Estimates, from a fitted model

It is well established that the ML-estimated bulk modulus of La<sub>2.75</sub>Y<sub>0.25</sub>SnO<sub>2</sub> is 98 GPa. It is well established that the ML-estimated bulk modulus of Ni2Mo3C0.8N0.2 is 353 GPa. It is well established that the ML-estimated bulk modulus of Ta<sub>0.24</sub>Co<sub>0.76</sub>B is 238 GPa.